ML estimates for known or invented materials (not calculations).

Tl2CoBr2F2 (C2/m) by ML-r2SCAN+U → formation energy -1.4 eV/atom
C<sub>11</sub>H<sub>9</sub>ClO<sub>4</sub> (P2<sub>1</sub>) by ML-r2SCAN+rVV10 → formation energy -0.3 eV/atom
ordered Mg<sub>0.8</sub>Cd<sub>0.2</sub>S (R3m) by ML-r2SCAN+rVV10 → formation energy -1.5 eV/atom
TlLi2InS4 (I-4) by ML-r2SCAN+rVV10 → formation energy -0.9 eV/atom
Hf<sub>16</sub>O<sub>31</sub>Te (P1) by ML-r²SCAN → formation energy -3.7 eV/atom
Sr<sub>2</sub>P<sub>6</sub>O<sub>17</sub> (P2<sub>1</sub>) by ML-r²SCAN → formation energy -2.6 eV/atom
RhCo<sub>2</sub>NiO<sub>6</sub> (R3) by ML-r2SCAN+U → formation energy -1.1 eV/atom
Y4PoTeO4 (I4/mmm) by ML-r²SCAN → formation energy -3.2 eV/atom
Ti3GaB4 (Pmmm) by ML-r²SCAN → formation energy -0.9 eV/atom
Sn<sub>3</sub>PdRhNiGa<sub>3</sub> (P-6) by ML-r²SCAN → formation energy -0.3 eV/atom
Ti<sub>7</sub>OsZn<sub>8</sub>F<sub>48</sub> (R-3) by ML-r2SCAN0 → formation energy -3.2 eV/atom
Ca9SnGe2O3 (P-1) by ML-r²SCAN → formation energy -1.7 eV/atom